# Predictions of a model fitted to DFT for known or invented materials (not first-principles results)

Q: What does ML-r2SCAN give for the (010) surface of LaPd2O6 [Pmma]?
A: The work function is 6.41 eV.

Task: estimate the ML-r²SCAN+rVV10 result for the (100) face of MnH2S2 [C2/m, No. 12].
Answer: IP 5.40 eV

Q: What does ML-r²SCAN+rVV10 give for a neutral S vacancy defect (Vac(S)) in TmAgS2 [P-421m, No. 113] (S-rich)?
A: The defect formation energy is 3.07 eV.

Q: What does ML-r2SCAN give for Ta3TlTe2 [Immm, No. 71]?
A: The formation energy per atom is -0.14 eV atom⁻¹.

Q: What does ML-r2SCAN give for the (110) face of BeIn2GeN4 [I-42m, No. 121]?
A: The IP is 5.45 eV.

Task: estimate the ML-r²SCAN+U and HSE06 result for ScZnO3 [Pnma, No. 62].
Answer: ε∞ 5.50

Task: estimate the ML-HSE06 result for C on the Se site (C(Se)) in SnSe4 [I-42d, No. 122] (remark: further charges may be stable).
Answer: (+1/0) defect level above the top of the valence band 0.45 eV

Q: What does ML-r2SCAN give for the largely disordered LuNi/amorphous SiO2 interface (remark: a learned potential made the glass; this method failed a lab check)?
A: The gate electrode EWF is 3.23 eV.